These calculated values have been blurred a little, so none is exact

Task: estimate the approximate HSE06 result for a vacancy–Y defect pair (VO–YHf) in ferroelectric orthorhombic hafnium(IV) oxide.
Answer: E_bind (energy cost of separating the pair) for Y_Hf^{0} + v_O^{+2} -> (Y_Hf-v_O)^{+2} 0.35 eV